## Mn5Al2Sb6 [Pbam]
ML-r2SCAN+rVV10 results
shear modulus: 32.4 GPa

## AgZnAlS3 [Cm], Ag migration by the interstitial mechanism, charge: 1, path: the easiest
ML-r2SCAN+rVV10 on a learned potential's paths results
migration barrier: 0.09 eV

## Cs2US2(As2S7) [Pmmn], Cs vacancy
ML-HSE06 hybrid DFT results
remark: further charges may be stable
transition level above valence band (0/-1): 0.40 eV

## Ti2Co2SnTe [I-42d, tetragonal]
ML-r2SCAN meta-GGA results
electronic permittivity by r2SCAN: 19.7

## caesium hexafluorobismuthate [R-3, rhombohedral]
ML-r2SCAN meta-GGA results
remark: without LO-TO splitting
top optical phonon: 561 cm⁻¹

## PbTi0.5Zr0.5O3/SrSn0.5Hf0.5O3 heterostructure, strained to KNbO3 (001)
an ML model of a dielectric-dependent hybrid+SOC results
remark: this method failed a lab check
electron barrier from the first layer into the second: 2.20 eV

## Cr4SnSe8 [Cm, monoclinic]
ML-r2SCAN meta-GGA results
plasma frequency: 0.98 eV

## titanium hafnium bismuth oxide glass (Hf/(Ti+Hf+Bi) = 0.11, Bi/(Ti+Hf+Bi) = 0.05)
ML-r2SCAN+rVV10 results
remark: a learned potential made the glass
Young's modulus: 124 GPa

## hafnium metal [P63/mmc, hexagonal], single silver impurity atom
ML-r2SCAN meta-GGA results
heat of solution from its element: 0.45 eV

## film of Na on InP(110)
ML-r2SCAN meta-GGA results
interface energy: -0.63 J/m²

## Be4SiN4 [Cmc21, orthorhombic], T = 300 K
ML-r2SCAN meta-GGA results
isotopically pure lattice thermal conductivity: 59 W/(m K)

## (10-10) BiScCl6 surface [P-31c, trigonal]
ML-r2SCAN meta-GGA results
ionization potential: 8.11 eV

## (10-10) Sc2AsN surface [P63/mmc, hexagonal]
ML-r2SCAN meta-GGA results
work function: 4.25 eV

## GaAlTiOx glass (Ga:Al:Ti = 54:31:15)
ML-r2SCAN+rVV10 results
remark: a learned potential made the glass
Young's modulus: 125 GPa

## SrCaSn2Ge2 [C2/m, monoclinic]
ML-r2SCAN meta-GGA results
plasma frequency: 2.18 eV

## Mg6Pd5As [Ccc2, orthorhombic]
ML-r2SCAN meta-GGA results
estimated band gap: 0.00 eV

## In0.1875Al0.5625Ga0.25P/GaSb0.6875P0.3125 heterostructure, strained to In0.125Ga0.875As (001)
ML-HSE06+SOC results
remark: this method failed a lab check
electron barrier from the first layer into the second: 0.34 eV

## SiAlLiOx glass (Si:Al:Li = 45:41:14)
ML-r2SCAN+rVV10 results
remark: a learned potential made the glass
density: 2.52 g/cm³

## CSr6Ru2 [C2/m, monoclinic]
ML-r2SCAN meta-GGA results
energy of formation: 0.02 eV per atom

## Mg31ReC48 [Cm, monoclinic], vacant C site (Va_{C}), in the growth environment that most promotes this defect
ML-r2SCAN with HSE06 band edges results
remark: further charges may be stable
formation energy with Fermi level in mid gap: 1.12 eV

## MoSn12 [Im-3, cubic], (Sn_Mo + Mo_Sn) defect complex, charge: 0
ML-r2SCAN meta-GGA results
energy to exchange two nearby atoms: 2.23 eV

## scandium orthotantalate [Pnc2, orthorhombic], T = 300 K
ML-r2SCAN meta-GGA results
isotopically pure lattice thermal conductivity: 9.7 W/(m K)

## amorphous SiO2/HfO2 with a mixed-oxide dipole layer (75% Sc, 25% Tb)
ML-r2SCAN meta-GGA results
remark: a learned potential made the glass; this method failed a lab check; the HfO2 is largely crystalline
threshold shift: -0.199 V

## As–Se glass (15 at.% As and 85 at.% Se)
ML-r2SCAN+D3 results
remark: a learned potential made the glass
formation energy: 0.06 eV/atom